Machine-learning estimates, not calculations

ML-estimated HSE06 gives Hf on the Zr site paired with Mn in an interstitial position in monoclinic ZrO2 (P2_1/c) (remark: shallow levels aren't counted) an acceptor level (0/-) above E_v of 4.54 eV.